Neural-network predictions for real and hypothetical materials (not calculations).

[ML-r2SCAN+rVV10] TaGe2H6TeBr5 (Cmc21, no. 36): estimated gap slope with log volume = 1.41 eV
[ML-r²SCAN] Ga7InAs8 (F-43m, no. 216): estimated gap slope with log volume = -7.18 eV